Rough figures, taken from calculations and perturbed at random

## monoclinic ZrO2, titanium atom occupying a zirconium site
approximate HSE06 results
remark: the host may rearrange around Ti_Zr(+2)
+2/+1 level relative to the VBM: -0.08 eV